Properties predicted by machine learning for materials that may not exist (not simulated directly)

LaTaP (space group Pnma, no. 62) / ML-r²SCAN / reflectivity (550 nm): 47.1 %
NaBa$_{4}$Cd$_{3}$ (space group R$\bar{3}$m, no. 166) / ML-r²SCAN / reflectivity (550 nm): 53.8 %
Sc$_{8}$PtAu$_{2}$ (space group C2/m, no. 12) / ML-r²SCAN / reflectivity (550 nm): 48.8 %
ScZr$_{3}$Gd$_{2}$ (space group Pmc2$_{1}$, no. 26) / ML-r²SCAN / reflectivity (550 nm): 56.5 %
LaPd3Cu (space group Imma) / ML-r²SCAN / reflectivity (550 nm): 54.0 %
CaIr$_{4}$In$_{5}$ (space group C2/m, no. 12) / ML-r²SCAN / reflectivity (550 nm): 55.7 %
NbW$_{6}$Fe (space group P4/mmm, no. 123) / ML-r²SCAN / reflectivity (550 nm): 57.7 %
Ca$_{2}$Ir$_{7}$Al$_{3}$ (space group P2/m, no. 10) / ML-r²SCAN / reflectivity (550 nm): 61.2 %
Ba$_{2}$Rh$_{3}$InCa$_{4}$ (space group P$\bar{4}$m2, no. 115) / ML-r²SCAN / reflectivity (550 nm): 51.2 %
BaIr$_{2}$Sb$_{2}$ (space group C2/c, no. 15) / ML-r²SCAN / reflectivity (550 nm): 45.1 %
La$_{9}$Y$_{6}$Nb$_{2}$Zn$_{24}$Fe$_{25}$ (space group P$\bar{1}$, no. 2) / ML-r²SCAN / reflectivity (550 nm): 55.9 %
Ba2Pt3In5 (space group Ibam) / ML-r²SCAN / reflectivity (550 nm): 54.9 %